Machine-learning estimates, not calculations

| Crystal | Theory | Remark | Result |
|---|---|---|---|
| Pmn21 Cu3PSe4(010) on I41/a CaWO4(101) | ML-estimated r2SCAN+rVV10 | - | work per unit area to separate the interface into two free surfaces 0.4 J/m² |
| hexagonal MgTe(11-20)/tetragonal SrMoO<sub>4</sub>(001) | ML-estimated r2SCAN+rVV10 | - | work per unit area to separate the interface into two free surfaces 0.7 J/m² |
| antifluorite Ir<sub>2</sub>P(100)/orthorhombic InSbS<sub>3</sub>(001) | ML-estimated r2SCAN+rVV10 | this method failed a lab check: work of separation | work per unit area to separate the interface into two free surfaces 2.3 J/m² |
| orthorhombic YGe(111)/cubic ZrRh<sub>3</sub>(111) | ML-estimated r2SCAN+rVV10 | - | work per unit area to separate the interface into two free surfaces 3.2 J/m² |
| tetragonal MnO<sub>2</sub>(110)/orthorhombic RuP<sub>2</sub>(101) | ML-estimated r2SCAN+rVV10 | - | work per unit area to separate the interface into two free surfaces 2.3 J/m² |
| TaN(11-20) (P-62m)/hexagonal InN(11-20) | ML-estimated r2SCAN+rVV10 | this method failed a lab check: work of separation | work per unit area to separate the interface into two free surfaces 1 J/m² |
| Zr(0001) on V-ended SrVO3(001) (cubic perovskite structure) | ML-estimated r2SCAN+rVV10 | this method has passed no lab check, and failed one on pairs that react | reversible work per unit area to separate the interface into two free surfaces 3.6 J/m² |
| antiperovskite Ti<sub>3</sub>InN(110)/orthorhombic SrHfO<sub>3</sub>(001) | ML-estimated r2SCAN+rVV10 | this method failed a lab check: work of separation | work per unit area to separate the interface into two free surfaces 2.6 J/m² |
| Fd-3m YNi2(110) on C2/m Ni3Sn4(20-1) | ML-estimated r2SCAN+rVV10 | - | work per unit area to separate the interface into two free surfaces 3.2 J/m² |
| I4/m Nb5Se4(100) on P63/m Ti3Se4(10-10) | ML-estimated r2SCAN+rVV10 | - | work per unit area to separate the interface into two free surfaces 1.5 J/m² |
| fcc Au(100)/anti-ThCr2Si2-type La<sub>2</sub>BiO<sub>2</sub>(101) | ML-estimated r2SCAN+rVV10 | - | work per unit area to separate the interface into two free surfaces 1.5 J/m² |
| HfO<sub>2</sub>(010) (Pbca)/orthorhombic antiperovskite Sr<sub>3</sub>SiO(010) | ML-estimated r2SCAN+rVV10 | - | work per unit area to separate the interface into two free surfaces 2.1 J/m² |
| Ir(001) on N-ended Ta2N(11−21) (ε-Fe2N structure) | ML-estimated r2SCAN+rVV10 | this method has passed no lab check, and failed one on pairs that react | reversible work per unit area to separate the interface into two free surfaces 3.9 J/m² |
| R-3c LaAlO3(01-12) on Cmc21 Bi2SiO5(110) | ML-estimated r2SCAN+rVV10 | - | work per unit area to separate the interface into two free surfaces 1.6 J/m² |
| Fm-3m MgSe(100) on Pnma LaScO3(100) | ML-estimated r2SCAN+rVV10 | - | work per unit area to separate the interface into two free surfaces 1.2 J/m² |
| B2 HoMg(110)/perovskite NdRhO<sub>3</sub>(100) | ML-estimated r2SCAN+rVV10 | this method failed a lab check: work of separation | work per unit area to separate the interface into two free surfaces 4.7 J/m² |
| L12 NbIr<sub>3</sub>(111)/tetragonal YSi<sub>2</sub>(001) | ML-estimated r2SCAN+rVV10 | - | work per unit area to separate the interface into two free surfaces 4 J/m² |
| hexagonal NiSb(10-10)/cubic MgPd(111) | ML-estimated r2SCAN+rVV10 | - | work per unit area to separate the interface into two free surfaces 2.1 J/m² |
| cubic CdTe(110)/palmierite-type Ba<sub>3</sub>V<sub>2</sub>O<sub>8</sub>(01-12) | ML-estimated r2SCAN+rVV10 | - | work per unit area to separate the interface into two free surfaces 0.4 J/m² |
| cubic LaNi<sub>2</sub>(110)/rhombohedral B(01-12) | ML-estimated r2SCAN+rVV10 | this method failed a lab check: work of separation | work per unit area to separate the interface into two free surfaces 3.6 J/m² |
| fcc Ac(111)/4H SiC(0001)A | ML-estimated r2SCAN+rVV10 | this method failed a lab check: work of separation | work per unit area to separate the interface into two free surfaces 3.3 J/m² |
| bcc Nb(100)/ZrSi2-type HfGe<sub>2</sub>(010) | ML-estimated r2SCAN+rVV10 | - | work per unit area to separate the interface into two free surfaces 3.7 J/m² |
| tetragonal Zr<sub>3</sub>Si(110)/tetragonal MgF<sub>2</sub>(100) | ML-estimated r2SCAN+rVV10 | this method failed a lab check: work of separation | work per unit area to separate the interface into two free surfaces 1.1 J/m² |
| cubic YPt<sub>3</sub>(100)/fcc Th(100) | ML-estimated r2SCAN+rVV10 | - | work per unit area to separate the interface into two free surfaces 4.6 J/m² |